Estimated by a model fitted to DFT

## m-HfO2, Ag on the Hf site next to a Cu_i interstitial
estimated HSE06 results
binding energy of the complex formed via Ag_Hf(-1) + Cu_i(+2) → Ag_Hf–Cu_i(+1): 1.29 eV

## 3C-SiC [F-43m], complex of In in place of one Si atom and Pd replacing a C atom
ML-estimated HSE06 results
binding energy (positive if they attract) (Fermi level at the valence band's top): 2.01 eV

## α-Al2O3, nearest-neighbour configuration of substitutional Nb on the Al site and H at an interstitial site
estimated HSE06 results
complex binding energy for total charge +1: 1.15 eV

## wurtzite GaN, Ag_Ga-P_N complex
ML-predicted HSE06 results
binding energy of the neutral pair: 1.04 eV

## zinc-blende InP, one I atom in place of a host P atom paired with a vacancy on the P sublattice at nearest-neighbour distance
ML-HSE06 results
stabilization energy of the pair in I_P(+2) + v_P(+1) → I_P–v_P(+3): -0.12 eV

## β-Ga2O3 [C2/m], 1NN complex of a single Na atom replacing Ga with the Nb-on-Ga substitution
ML-HSE06 results
binding energy for all-neutral constituents: 5.81 eV

## B4 ZnO, Si substituting for Zn beside C substituting for O
estimated HSE06 results
binding energy (positive if they attract) (C_O(-1) + Si_Zn(+2) → C_O–Si_Zn(+1)): 1.72 eV

## wurtzite AlN [P63mc], Fe on Al's site next to Sn on Al's site
estimated HSE06 results
fixed-charge binding energy for Fe_Al(-1) + Sn_Al(-1) → Fe_Al–Sn_Al(-2): -0.11 eV